Compound & Functional & Remark & Energy of formation from the elements [eV atom⁻¹] \\
\hline
amorphous Ta61B26N7Nb6 & ML-DFT-r2SCAN & a learned potential made the glass & -0.31 \\
amorphous Ta52P48 oxide & ML-r²SCAN+rVV10 & a learned potential made the glass & -2.70 \\
a-TiO₂-ZrO₂-B₂O₃ (molar ratio 84.5:12.4:3.1) & ML-r²SCAN+rVV10 & a learned potential made the glass & -3.29 \\
a-Al₀.₈₄Te₀.₁₆O₁.₁₅N₀.₂₉ & ML-r²SCAN+rVV10 & a learned potential made the glass & -2.51 \\
a-Sb₃₃Ga₃₁Ge₁₈Mg₁₈ & ML-r²SCAN+rVV10 & a learned potential made the glass & -0.03 \\
amorphous Ti33Hf47H15Co5 at 2.075 g/cm³ & ML-r²SCAN+rVV10 & a learned potential made the glass & -0.02 \\
amorphous Al55B38Bi7 oxynitride with 45% N & ML-r²SCAN+rVV10 & a learned potential made the glass & -2.01 \\
a-Ge₅₈Te₃₁As₁₁ & ML-r²SCAN+rVV10 & a learned potential made the glass & 0.11 \\
amorphous Al38Ca33B29 oxide & ML-r²SCAN+rVV10 & a learned potential made the glass & -3.11 \\
a-C₅₁H₄₉ (density 1.579 g/cm³) & ML-r²SCAN+rVV10 & a learned potential made the glass & 0.07 \\
a-Sn₅₈Te₃₀Sc₁₂ & ML-r²SCAN+rVV10 & a learned potential made the glass & -0.16 \\
amorphous Ge28Sb8Te64 & ML-r²SCAN+rVV10 & a learned potential made the glass & 0.06 \\
amorphous S38Sn32Ge24Al6 oxide & ML-r²SCAN+rVV10 & a learned potential made the glass & -1.83 \\
a-SiO₂–Al₂O₃–HfO₂–Nb₂O₅ (37.4 mol% SiO₂, 18.1 mol% Al₂O₃, 33.5 mol% HfO₂, 11 mol% Nb₂O₅) & ML-r²SCAN+rVV10 & a learned potential made the glass & -3.18 \\
a-Ga₂O₃–SrO–Nb₂O₅ (38.9 mol% Ga₂O₃, 41.3 mol% SrO, 19.8 mol% Nb₂O₅) & ML-r²SCAN+rVV10 & a learned potential made the glass & -2.58 \\
amorphous Ti83B9Al8 oxynitride with 76% N & ML-r²SCAN+rVV10 & a learned potential made the glass & -1.91 \\
a-Ga₂O₃-HfO₂ (molar ratio 83.5:16.5) & ML-r²SCAN+rVV10 & a learned potential made the glass & -2.19 \\
a-Se₅₅As₂₈Si₁₇ & ML-r²SCAN+rVV10 & a learned potential made the glass & -0.20 \\
a-Se₇₈As₉Ga₇Sn₆ & ML-r²SCAN+rVV10 & a learned potential made the glass & -0.12 \\
amorphous Zr79Hf11Al10 oxide & ML-r²SCAN+rVV10 & a learned potential made the glass & -3.63 \\
amorphous Fe68Nb28P4 & ML-DFT-r2SCAN & a learned potential made the glass & 0.08 \\
Fe₇₇P₁₄Ta₉ metallic glass & ML-DFT-r2SCAN & a learned potential made the glass & -0.06 \\
a-Ga₂O₃-MgO (molar ratio 63.9:36.1) & ML-r²SCAN+rVV10 & a learned potential made the glass & -2.19 \\
a-C₄₃H₃₀Al₂₂N₅ (density 2.250 g/cm³) & ML-r²SCAN+rVV10 & a learned potential made the glass & -0.01 \\
a-Bi₂O₃-La₂O₃-Al₂O₃ (molar ratio 50:42:8) & ML-r²SCAN+rVV10 & a learned potential made the glass & -2.47 \\
a-Y₂O₃-Bi₂O₃ (molar ratio 77:23) & ML-r²SCAN+rVV10 & a learned potential made the glass & -3.25 \\
amorphous Al51Hf34Si15 oxynitride with 37% N & ML-r²SCAN+rVV10 & a learned potential made the glass & -2.59 \\
a-Mg₀.₆₉Sr₀.₁₆Ca₀.₁B₀.₀₅O₀.₆₅N₀.₂₅ & ML-r²SCAN+rVV10 & a learned potential made the glass & -2.22 \\
amorphous Al71Sc29 oxide & ML-r²SCAN+rVV10 & a learned potential made the glass & -3.40 \\
amorphous Co77Ba23 & ML-DFT-r2SCAN & a learned potential made the glass & 0.11 \\
a-ZnO–GeO₂–Ga₂O₃ (43.9 mol% ZnO, 40.5 mol% GeO₂, 15.6 mol% Ga₂O₃) & ML-r²SCAN+rVV10 & a learned potential made the glass & -1.76 \\
a-S₄₆Te₄₀As₁₄ & ML-r²SCAN+rVV10 & a learned potential made the glass & 0.07 \\